ML estimates for real and hypothetical materials (not simulated directly)

TlGeS3 bilayer by ML-r²SCAN+rVV10 (remark: this method failed a lab check) → work of separation 0.278 J/m²